Surrogate-model predictions

Task: estimate the estimated r2SCAN+rVV10 result for Si(100) [Fd-3m] on a Cu₃NbSe₄(100) [P-43m] substrate.
Answer: work of separation 0.8 J/m²

Q: What does estimated r2SCAN+rVV10 give for ZnWO₄(110) [P2/c] on a CuInSe₂(101) [I-42d] substrate?
A: The work of separation is 0.7 J/m².

Task: estimate the estimated r2SCAN+rVV10 result for WC(10-10) [P-6m2] on a BaTiO₃(110) [P4mm] substrate (remark: this method failed a lab check: work of separation).
Answer: work of separation 1.4 J/m²

Task: estimate the estimated r2SCAN+rVV10 result for P63/mmc La(0001) on I4/mmm TiAl3(101).
Answer: work of separation 2.7 J/m²

Q: What does estimated r2SCAN+rVV10 give for AlP(110) [F-43m] on a ThOS(001) [P4/nmm] substrate?
A: The work of separation is 0.5 J/m².

Task: estimate the estimated r2SCAN+rVV10 result for Im-3m Mo(100) on Fm-3m Rh(111).
Answer: work of separation 5.3 J/m²

Q: What does estimated r2SCAN+rVV10 give for a Fe(110) coating on Y₂Si₂O₇(110) (remark: this method failed a lab check: a work of adhesion's change between two substrates)?
A: The work of separation is 1.3 J/m².

Q: What does estimated r2SCAN+rVV10 give for Nb₃Sn(100) [Pm-3n] on a SrTiN₂(001) [P4/nmm] substrate (remark: this method failed a lab check: work of separation)?
A: The work of separation is 1.8 J/m².

Task: estimate the estimated r2SCAN+rVV10 result for CaSnO₃(100) [Pnma] on a SrF₂(110) [Fm-3m] substrate.
Answer: work of separation 1 J/m²

Task: estimate the estimated r2SCAN+rVV10 result for PdAs₂(111) [Pa-3] on a Co(0001) [P6₃/mmc] substrate.
Answer: work of separation 2.9 J/m²

Task: estimate the estimated r2SCAN+rVV10 result for Pm-3m LaSn3(110) on P4/nmm AgLaOS(102) (remark: this method failed a lab check: work of separation).
Answer: work of separation 1.2 J/m²

Q: What does estimated r2SCAN+rVV10 give for TaNi₃(001) [Pmmn] on a CdSe(10-10) [P6₃mc] substrate (remark: this method failed a lab check: work of separation)?
A: The work of separation is 1.8 J/m².